Surrogate-model predictions

ML-estimated HSE06 run on crystalline InGaZnO4, with Ga and Zn ordered in rows, one Si atom in place of a host In atom with Ta substituting for In as its nearest neighbour finished: binding energy for all-neutral constituents = -0.2 eV
surrogate HSE06 run on 4H-SiC [P63mc], nearest-neighbor pair of the silicon vacancy and indium substituting for silicon finished: binding energy (positive if they attract) (In_Si(-1) + v_Si(-3) → In_Si–v_Si(-4)) = -0.91 eV
ML-estimated HSE06 run on alpha-quartz SiO2, nearest-neighbour configuration of a single O vacancy and the Si interstitial finished: binding energy at E_F = the conduction band's bottom = 1.8 eV
ML-estimated HSE06 run on Hf0.5Zr0.5O2 in hafnia's polar orthorhombic form, with Hf and Zr in alternate (001) planes, Cd substituting for Zr and Hf at a site normally held by O on neighbouring sites finished: binding energy (positive if they attract) (Cd_Zr(-2) + Hf_O(+6) → Cd_Zr–Hf_O(+4)) = 3.6 eV